Estimates for ideal, clean interfaces

Crystal, Theory, Remark, Interfacial work of separation [J/m2]
Nb (110) [Im-3m]/K2Te (110) [Fm-3m] interface, ML-predicted r²SCAN+rVV10, this method failed a lab check: work of separation, 0.89
Hf3Al3C5 (0001) [P6_3/mmc]/Rh2S3 (001) [Pbcn] interface, ML-predicted r²SCAN+rVV10, this method failed a lab check: work of separation, 2.66
Au (111) [Fm-3m]/Co3O4 (111) [Fd-3m] interface, ML-predicted r²SCAN+rVV10, this method failed a lab check: work of separation, 1.7
ZrO2 (100) [P4_2/nmc]/YAlO3 (100) [Pnma] interface, ML-predicted r²SCAN+rVV10, -, 2.38
P-6m2 TaN(11-20) on P63/mmc SrAgP(0001), ML-predicted r²SCAN+rVV10, this method failed a lab check: work of separation, 2.21
InTe (100) [Fm-3m]/Hf (10-10) [P6_3/mmc] interface, ML-predicted r²SCAN+rVV10, -, 2.26
P4/mmm MnPt(110) on Fm-3m HgF2(110), ML-predicted r²SCAN+rVV10, this method failed a lab check: work of separation, 2.51
Pm-3m HoMg(110) on P213 RhSi(110), ML-predicted r²SCAN+rVV10, -, 3.09